# Predictions of a model fitted to DFT for known or invented materials

rubidium potassium tin oxide RbKSnO3 (C2/c)
functional: ML-DD-r2SCANH with spin-orbit coupling
DD-r2SCANH minimum direct gap minus fundamental gap: 0.018 eV